Estimates, from a fitted model

# ML-estimated static dielectric constant; ML-estimated melting point [kelvin]; ML-estimated Debye temperature [K]; ML-estimated bulk modulus B [GPa]; ML-estimated band gap [eV]
Ca0.0873Al1.908Cd1.0037O4: 9.5 1923 540 181 4.78
Mg<sub>2</sub>YBa<sub>2</sub>TlO<sub>7</sub>: 16.5 1790 380 108 3.31
BiNb0.75P0.25Cu0.007V0.006O4.022: 51 1354 330 82 3.00
Sr<sub>2</sub>Ba<sub>3</sub>P<sub>4</sub>O<sub>15</sub>: 10.7 1726 390 73 7.26
Be<sub>0.2</sub>Mg<sub>0.8</sub>O (Fm-3m): 9.8 2527 930 167 7.83
Nb<sub>3</sub>Mn<sub>4</sub>Ti<sub>3</sub>Dy<sub>3</sub>O<sub>32</sub>: 20.2 1296 400 74 2.03
Ag<sub>3</sub>IBr<sub>2</sub>: 9.0 704 120 30.5 2.38
AlLiS<sub>2</sub>O<sub>8</sub>: 6.4 952 520 48.3 8.45